Machine-learning estimates for possibly hypothetical materials

Al12Ca3La2Y in I4mm
functional: ML-r2SCAN
hydrostatic bulk modulus: 62 GPa